Estimated by a model fitted to DFT

Diffusion of carbon-site platinum via carbon vacancies in TaC (space group No. 225) (rock-salt) was studied in ML-r2SCAN meta-GGA, where its migration barrier equals 3.92 eV.